Properties predicted by machine learning for known or invented materials (not first-principles results):

Formula	Symmetry	Functional	Absorptive part of the interband relative permittivity at 5 eV
Rh2ZrPt2	Immm	ML-r²SCAN	9.5
Au8Ge	I4/mmm	ML-r²SCAN	5.51
FeSbSe4	C2/m	ML-r²SCAN+rVV10	8.6
Sn2Pd3ZnSb4	P-4m2	ML-r²SCAN	6.36
Hf3CTe3	F-43m	ML-r²SCAN	10.2
La3Zn2Al4	C2/m	ML-r²SCAN	8.49
Al8Sn	I4/mmm	ML-r²SCAN	1.38
SrCaNiP	R3m	ML-r²SCAN+rVV10	3.74
Zn3Rh2Pt	P4/mmm	ML-r²SCAN	5.54
Sr3Bi2Sb	Cmc21	ML-r²SCAN+rVV10	7.37
Ba3Mg3Ga16Re2Pd3	Imm2	ML-r²SCAN	6.98
NbTiNiRu	Pmmm	ML-r²SCAN	13.0
Ag4Bi3P6Rh3Au2	P3	ML-r²SCAN	8.36
HfMn3Rh4	Im-3m	ML-r²SCAN	11.4
VPdAu	Ama2	ML-r²SCAN	7.27
CaMg2Ga8	Immm	ML-r²SCAN	3.93